Estimates for ideal, clean interfaces

crystal & theory & remark & work of separation [J/m^2] \\
\hline
rhombohedral LiPb(01$\bar{1}$2)/orthorhombic Pt$_{2}$Ge$_{3}$(100) stack & ML-predicted r2SCAN+rVV10 & - & 1.72 \\
CsCl-type SmRh(100)/cubic Sc$_{2}$O$_{3}$(100) stack & ML-predicted r2SCAN+rVV10 & this method failed a lab check: work of separation & 2.13 \\
I-42m Cu2CdGeTe4(001) on F-43m AlAs(100) & ML-predicted r2SCAN+rVV10 & - & 0.93 \\
Fm-3m HfC(100) on F-43m LiZnN(110) & ML-predicted r2SCAN+rVV10 & this method failed a lab check: work of separation & 2.54 \\